AlLi₄ (P6₃/mmc) / ML-r2SCAN / phonon-limited resistivity at 300 K: 17 μΩ cm
Ba₃Mg₂Zn (I4₁/amd) / ML-r2SCAN / plasma frequency: 2.8 eV
hexagonal NbN (101̄0) on monoclinic MgWO₄ (010) / ML-r2SCAN+rVV10 with HSE06 band edges (remark: this method failed a lab check) / electron barrier: 1.9 eV
CaMg₂Sb₂ (P3̄m1) / ML-HSE06 / electronic permittivity: 9
As/AlAsSb (Sb fraction 0.25) heterojunction, strained to GaAs₀.₆₂₅Sb₀.₃₇₅ (110) / ML-HSE06+SOC (remark: this method failed a lab check) / hole barrier from the first layer into the second: -0.1 eV
non-crystalline GeAsTe (atomic ratio Ge:As:Te = 20:23:57) / ML-r2SCAN+rVV10 (remark: a learned potential made the glass) / density: 5.3 g/cm³
amorphous Si67Ge21Zr12 oxide / ML-r2SCAN with HSE06's shift (remark: a learned potential made the glass; this method failed a lab check) / predicted Tauc gap: 6.1 eV
FeLaSi₂ (Cmcm), (130) surface plane / ML-r2SCAN / work function: 3.6 eV
AgInMo2O8 (C2/c) / ML-r2SCAN / hole mass: 4 m_e
Ga16As8P7N (P21/c) / ML-r2SCAN+rVV10 (remark: without LO-TO splitting) / highest zone-center phonon: 466 cm⁻¹
AuGa₂Tb (Cmcm), (120) surface plane / ML-r2SCAN+D4 / work function: 3.9 eV
Ga₈Zn₃ (Pm3̄m) / ML-r2SCAN / plasma frequency: 8.5 eV
a-PtTaSi (atomic ratio Pt:Ta:Si = 62:30:8) / ML-r2SCAN (remark: a learned potential made the glass) / density: 15.6 g/cm³
HgLa₂O₄ (C2/m), (001) surface plane / ML-r2SCAN / ionization energy: 5.8 eV
Ba₄MoNp₂O₂₀Ta₂Te (C2) / ML-r2SCAN (remark: without LO-TO splitting) / highest zone-center phonon: 843 cm⁻¹
KNaO₆Ta₂ (R3) / ML-HSE06 / electronic permittivity: 4.2
Cs₂N₃Re (Cc), (101) surface plane / ML-r2SCAN / ionization energy: 2.9 eV
film of a-Au₀.₇Al₀.₃O₁.₅ on GaN / ML-r2SCAN with hybrid band edges (remark: a learned potential made the glass; this method failed a lab check) / electron barrier: 0.6 eV
Sr5Lu2ZrO10 (P-4) / ML-r2SCAN+U / predicted band gap: 3.9 eV
interface between crystalline Ta₃Zr and a-HfO₂ / ML-r2SCAN (remark: a learned potential made the glass) / unrelaxed work of separation: 3.4 J/m²
BiFO₄Te (C2/m), (110) surface plane, from the bulk band edges / ML-HSE06 / ionization energy: 8.8 eV
NbH₂/diamond (110) Schottky contact / ML-r2SCAN with HSE06 band edges (remark: this method failed a lab check) / electron barrier: 4.4 eV
Ba2Ag4InSn3 (P-4m2), (110) surface / ML-r2SCAN / work function: 3.5 eV
amorphous Sm0.6Si0.4O1.7 on 4H-SiC / ML-r2SCAN with hybrid band edges (remark: a learned potential made the glass; this method failed a lab check; 4f levels left out) / electron barrier: 1.3 eV
Rb3CuSiGe5 (Pmmn) / ML-HSE06 / predicted band gap: 1.3 eV
O₁₂Sr₄Ta₂W (P6₃mc) / ML-r2SCAN / electronic permittivity by r2SCAN: 4.1
AgS₅Sc₇Se₆ (P3) / ML-r2SCAN / predicted band gap: 1.2 eV
N₂Na₄O₂W (P1̄), (011) surface plane, from the bulk band edges / ML-r2SCAN / ionization energy: 3.5 eV
Ga3AlSb4 (P-43m), Sn on Sb's site / ML-r2SCAN+rVV10 with HSE06 band edges (remark: further charges may be stable) / transition level above valence band (0/-1): 0.0 eV
Ca₃TeO₆ (tricalcium tellurate) (R3̄) / ML-r2SCAN / electron effective mass: 0.6 electron masses
fcc Pt (100) on cubic TiPtSn (100) / ML-r2SCAN+rVV10 with HSE06 band edges (remark: this method failed a lab check) / electron barrier: 0.9 eV
MgN₆Nb₂Sn₆Ti₉ (P4/mmm), neutral niobium monovacancy, μ_Nb at the Nb-rich limit / ML-r2SCAN / formation energy: 1.7 eV